Machine-learning estimates, not calculations

{"compound": "α-SnO", "system": "defect pair of Sn-site Ga and Sn-site Mg", "method": "ML-HSE06", "pairing energy (positive means attraction) for Ga_{Sn}^{+1} + Mg_{Sn}^{0} ⇌ (Ga_{Sn}-Mg_{Sn})^{+1} [eV]": 0.08}
{"compound": "alpha-quartz SiO2", "space_group": "P3_221", "system": "defect pair of Si-site C and Si-site Re", "method": "ML-estimated HSE06", "pairing energy (positive means attraction) for neutral defects [eV]": 0.84}
{"compound": "anatase TiO2", "space_group": "I41/amd", "system": "Be on Ti's site next to Lu on Ti's site", "method": "ML-HSE06", "pairing energy (positive means attraction) for Be_{Ti}^{-2} + Lu_{Ti}^{-1} ⇌ (Be_{Ti}-Lu_{Ti})^{-3} [eV]": 0.01}
{"compound": "HfSiO4", "space_group": "I41/amd", "system": "F on O's site next to Si on Hf's site", "method": "estimated HSE06", "pairing energy (positive means attraction) for p-type limit, EF = Ev [eV]": -0.07}
{"compound": "monoclinic ZrO2", "system": "defect pair of Zr-site La and Zr-site W", "method": "estimated HSE06", "pairing energy (positive means attraction) for La_{Zr}^{-1} + W_{Zr}^{+2} ⇌ (La_{Zr}-W_{Zr})^{+1} [eV]": 0.67}
{"compound": "zinc-blende AlAs", "space_group": "F-43m", "system": "Ag on Al's site next to interstitial Na", "method": "ML-predicted HSE06", "pairing energy (positive means attraction) for Ag_{Al}^{-2} + Na_{i}^{+1} ⇌ (Ag_{Al}-Na_{i})^{-1} [eV]": 1.01}
{"compound": "3C-SiC", "space_group": "F-43m", "system": "defect pair of C-site Cl and C-site S", "method": "ML-predicted HSE06", "pairing energy (positive means attraction) for Cl_{C}^{+1} + S_{C}^{+2} + 2 e⁻ ⇌ (Cl_{C}-S_{C})^{+1} [eV]": 0}
{"compound": "InGaZnO4 (indium gallium zinc oxide)", "space_group": "P2/m", "system": "defect pair of In-site Mn and O-site Se, ordered alloy structure", "method": "estimated HSE06", "pairing energy (positive means attraction) for neutral defects [eV]": 0.25}
{"compound": "cubic Y2O3", "space_group": "Ia-3", "system": "defect pair of Y-site Al and Y-site Ga", "method": "ML-estimated HSE06", "pairing energy (positive means attraction) for EF = Ev + Eg/2 [eV]": 0.45}
{"compound": "β-Ga2O3", "system": "defect pair of Ga-site Ag and interstitial O", "method": "ML-estimated HSE06", "pairing energy (positive means attraction) for Ag_{Ga}^{0} + O_{i}^{0} ⇌ (Ag_{Ga}-O_{i})^{0} [eV]": 1.18}
{"compound": "wurtzite GaN", "space_group": "P63mc", "system": "Si on Ga's site next to Sr on Ga's site", "method": "ML-predicted HSE06", "pairing energy (positive means attraction) for Si_{Ga}^{+1} + Sr_{Ga}^{0} ⇌ (Si_{Ga}-Sr_{Ga})^{+1} [eV]": 0.45}
{"compound": "CdTe (cadmium telluride)", "system": "defect pair of Te-site I and Cd-site Li", "method": "ML-HSE06", "pairing energy (positive means attraction) for EF = Ev + Eg/2 [eV]": 0.56}